| compound | symmetry | case | functional | result |
|---|---|---|---|---|
| Ru<sub>2</sub>Ba<sub>3</sub>P<sub>4</sub> | Fdd2 | - | ML-r2SCAN, quasi-harmonic to first order | direction-averaged linear expansion coefficient α<sub>L</sub>(300 K) computed with the r2SCAN functional 11 ppm/K |
| ZrMg<sub>35</sub>Te<sub>7</sub>Se<sub>30</sub> | C2/m | neutral missing Se atom, Se-rich regime | ML-r2SCAN+rVV10 | E<sub>form</sub> 4.2 eV |